Estimates for ideal, clean interfaces

estimated r2SCAN+rVV10 run on hexagonal TaS2(0001)/hexagonal InGaO3(0001) junction (remark: this method failed a lab check: work of separation) finished: work of separation W_sep = 0.27 J/m^2